A fitted model's guesses for materials that may not exist (not first-principles results)

With ML-r2SCAN, we obtain for tetragonal CaCo2Pt5 intermetallic (I4/mmm) a Drude plasma energy ħΩ_p of 4.09 eV. Calculations on the NbRh–ZnSe(001) interface with ML-r2SCAN with HSE06 band edges (remark: this method failed a lab check) yield a barrier height ΦBn of 1.21 eV. With ML-r2SCAN+rVV10, we obtain for a (103) slab of tetragonal Cd4SeS3 (P-42m) an ionization potential (IP) of 6.13 eV. Calculations on an amorphous Sc2Hf2O7/4H-SiC stack with ML-r2SCAN with hybrid band edges (remark: a learned potential made the glass; this method failed a lab check) yield an electron barrier height of 0.73 eV.